Estimates, from a fitted model

# ML-estimated elastic constant c11 [GPa]; ML-estimated elastic modulus [GPa]; ML-estimated melting point [K]; ML-estimated formation enthalpy [eV/atom]
Ni-Ag-Au compound Ni2Ag3Au7, 192 110 1126 -0.01
RbMg2F5, 108 80 1298 -3.66
Pt-Au compound Pt0.25Au0.75, 230 100 1389 0.02
Tl6Hg2S5 (thallium mercury sulfide), 38.0 21 707 -0.30
Rb3N (rubidium nitride) (P6/mmm), 18.6 10 597 0.10
ErNO4, 151 90 1180 -1.80
Sb5.7Te1.3Mo3 (Im-3m), 178 150 1510 -0.15
TbNi2F2C, 218 140 1425 -1.74